Estimated by a model fitted to DFT

bulk 2H-WSe2, Ba_W-Sn_W pair by surrogate HSE06 (remark: shallow levels aren't counted) -> energy of the 0/-1 transition above the valence band top 0.37 eV
wurtzite AlN (P63mc), substitutional Nb on the Al sublattice next to substitutional Si on the N sublattice by estimated HSE06 (remark: shallow levels aren't counted) -> location of ε(+5/+4) above the valence band edge 0.16 eV
hexagonal BN, extra Fe atom between lattice sites next to Si on the B sublattice by ML-HSE06 (remark: shallow levels aren't counted) -> +1/0 charge-state transition energy above the VBM 2.97 eV
monoclinic ZrO2, C at an O site next to interstitial O by ML-HSE06 (remark: shallow levels aren't counted) -> ε(-2/-4) referenced to the valence band edge 3.9 eV
alpha-quartz SiO2 (P3221), Cr_i defect next to the Si monovacancy by surrogate HSE06 (remark: shallow levels aren't counted) -> ε(+1/0) referenced to the valence band edge 2.83 eV
rock-salt MgO, N on O's site next to interstitial Cr by ML-HSE06 (remark: shallow levels aren't counted) -> +3/+2 charge-state transition energy above the VBM 0.73 eV
silicon, 1NN complex of the Cu interstitial with a single Ni interstitial by surrogate HSE06 (remark: shallow levels aren't counted) -> ε(+1/0) referenced to the valence band edge 0.97 eV
bixbyite In2O3 (Ia-3), substitutional Be on the In site with a single In vacancy as its nearest neighbour by estimated HSE06 (remark: shallow levels aren't counted) -> thermodynamic +2/+1 level above the valence band 0.58 eV
rutile SnO2, C on O's site next to Ga on Sn's site by ML-predicted HSE06 (remark: shallow levels aren't counted) -> +3/+1 level relative to the VBM 2.05 eV
InGaZnO4 (P2/m), first-neighbour pair formed by the P-on-Ga substitution and Ba at a site normally held by Ga, an ordered alloy by surrogate HSE06 (remark: shallow levels aren't counted) -> +3/+2 level relative to the VBM 0.14 eV
litharge-type SnO, K on Sn's site next to S on O's site by ML-HSE06 (remark: shallow levels aren't counted) -> 0/-1 charge-state transition energy above the VBM 0.34 eV
4H-SiC (P63mc), Mg_Si-Li_i pair by surrogate HSE06 (remark: shallow levels aren't counted) -> +1/0 level relative to the VBM 0.27 eV
cuprite Cu2O, complex formed by a Ti dopant on a Cu site and a vanadium interstitial by ML-predicted HSE06 (remark: shallow levels aren't counted) -> (+2/+1) charge transition level above the VBM 0.69 eV
rhombohedral perovskite LaAlO3, nearest-neighbour pair of the Y-on-Al substitution and N on the O sublattice by ML-HSE06 (remark: shallow levels aren't counted) -> transition level above valence band (+5/+4) 0.26 eV
fluorite CaF2, complex of a C_F substitution and substitutional F on the Ca sublattice by ML-estimated HSE06 (remark: shallow levels aren't counted) -> thermodynamic +6/+4 level above the valence band 1.64 eV
diamond, complex of phosphorus on the carbon site and interstitial lithium by ML-estimated HSE06 (remark: shallow levels aren't counted) -> energy of the +2/0 transition above the valence band top 2.85 eV
cubic Sc2O3, complex of substitutional Se on the O site and F occupying one O site at nearest-neighbour separation by estimated HSE06 (remark: shallow levels aren't counted) -> transition level for +5/+3 relative to the VBM 0.4 eV
α-Al2O3, one Hf atom in place of a host Al atom in the first coordination shell of an interstitial Cr atom by ML-estimated HSE06 (remark: shallow levels aren't counted) -> +3/+2 charge-state transition energy above the VBM 2.84 eV
A-type La2O3, nearest-neighbor pair of a Mn atom at an interstitial site and Nb replacing a La atom by surrogate HSE06 (remark: shallow levels aren't counted) -> +1/0 charge-state transition energy above the VBM 3.91 eV
hexagonal GaN, complex of a single C atom replacing N and the Hf-on-Ga substitution at nearest-neighbour separation by ML-predicted HSE06 (remark: shallow levels aren't counted) -> transition level above valence band (+1/0) 0.32 eV
monoclinic HfO2, interstitial Mn atom as a nearest neighbour of substitutional Zr on the Hf site by ML-predicted HSE06 (remark: shallow levels aren't counted) -> transition level above valence band (+4/+3) 1.45 eV
anatase TiO2 (I41/amd), vacancy on the O site beside Zn at a Ti site by ML-predicted HSE06 (remark: shallow levels aren't counted) -> energy of the +2/0 transition above the valence band top 1.02 eV
HfZrO4 (Pc), B-on-Hf substitution as a nearest neighbour of the La-on-Zr substitution, an ordered alloy by ML-HSE06 (remark: shallow levels aren't counted) -> 0/-2 thermodynamic level (from VBM) 1.48 eV
rutile GeO2 (P42/mnm), nearest-neighbour configuration of the Sb-on-Ge substitution and one Cu atom in an interstitial position by surrogate HSE06 (remark: shallow levels aren't counted) -> energy of the +2/+1 transition above the valence band top 3.22 eV